Estimated by a model fitted to DFT

| Formula | Symmetry | Case | Functional | Remark | Charge-state transition level (2+/0) referenced to the VBM [eV] |
|---|---|---|---|---|---|
| cubic Y$_2$O$_3$ | Ia-3, No. 206 | V$_{\mathrm{O}}$-Be$_{\mathrm{i}}$ associate | ML-predicted HSE06 hybrid DFT | shallow levels aren't counted | 4.59 |